Learned estimates of DFT results (not simulated directly):

Q: What does ML-HSE give for C on O's site in Sr2ZnMoO6 (I4/m) (remark: further charges may be stable)?
A: The trap level Et − Ev (+/0) is 2.9 eV.

Task: estimate the ML-r2SCAN with HSE06 band edges result for N substituting for O in takedaite (Ca3(BO3)2) (remark: further charges may be stable).
Answer: trap level Et − Ev (+/0) 0.7 eV

Q: What does ML-DD-RSH-CAM give for a vacancy on the O sublattice in Ga6MoO12 (R-3, rhombohedral) (remark: further charges may be stable)?
A: The trap level Et − Ev (+/0) is 4.4 eV.

Q: What does ML-r2SCAN with HSE06 band edges give for a H interstitial defect in Gd2Ni2O5 (Cmcm, orthorhombic) (remark: further charges may be stable)?
A: The trap level Et − Ev (+/0) is 2.3 eV.

Q: What does ML-r2SCAN with HSE06 band edges give for Te vacancy in Cu10Te4S13 (Cm) (remark: further charges may be stable)?
A: The trap level Et − Ev (+/0) is 0.5 eV.

Task: estimate the ML-r2SCAN with HSE06 band edges result for an O-on-Cl antisite in GdCrO4Cl (C2/m, monoclinic) (remark: further charges may be stable).
Answer: trap level Et − Ev (+/0) 1.3 eV

Task: estimate the ML-HSE result for a H interstitial defect in HoBiS3 (R3c, rhombohedral) (remark: further charges may be stable; 4f levels left out).
Answer: trap level Et − Ev (+/0) 2.0 eV

Q: What does ML-HSE give for a H interstitial defect in Na8Ag4SbP3S16 (Pmc2_1, orthorhombic) (remark: further charges may be stable)?
A: The trap level Et − Ev (+/0) is 1.4 eV.

Task: estimate the ML-HSE result for F substituting for Te in Au3NbTe4 (P-43m, cubic) (remark: further charges may be stable).
Answer: trap level Et − Ev (+/0) 0.9 eV

Task: estimate the ML-r2SCAN with HSE06 band edges result for Fe substituting for Mg in Mg2SbN3 (Cmc2_1, orthorhombic) (remark: further charges may be stable).
Answer: trap level Et − Ev (+/0) 2.3 eV

Task: estimate the ML-r2SCAN with HSE06 band edges result for a vacancy on the O sublattice in FeVO4 (P-42_1m, tetragonal) (remark: further charges may be stable).
Answer: trap level Et − Ev (+/0) 2.4 eV

Task: estimate the ML-HSE result for Ge substituting for In in In2TeO6 (P321, trigonal) (remark: further charges may be stable).
Answer: trap level Et − Ev (+/0) 3.1 eV